Machine-learning estimates, not calculations

a film of Fm-3m Pt(100) on R-3m Sr<sub>2</sub>NI(0001) was studied in ML-r²SCAN+rVV10 (remark: this method failed a lab check: work of separation), where its work of interfacial separation equals 0.79 J/m2. Within ML-r²SCAN+rVV10, a film of Pm-3m Sc<sub>3</sub>InN(100) on Pnma SrY<sub>2</sub>O<sub>4</sub>(001) (remark: this method failed a lab check: work of separation) is found to have a work of interfacial separation of 1.63 J/m2. Within ML-r²SCAN+rVV10, a film of P6<sub>3</sub>/mmc InGaO<sub>3</sub>(0001) on I4<sub>1</sub>/a BaMoO<sub>4</sub>(001) is found to have a work of interfacial separation of 0.54 J/m2. Be(0001) bonded to Mo<sub>2</sub>N(100) was studied in ML-r²SCAN+rVV10 (remark: this method has passed no lab check, and failed one on pairs that react), where its work of separation (WoS) equals 3.29 J/m2.